Surrogate-model predictions

We ran ML-predicted r2SCAN+rVV10 on the Mo₃Ga(111)/ZnP₂(001) interface (remark: this method failed a lab check: work of separation) and found that its work of separation is 2.7 J/m².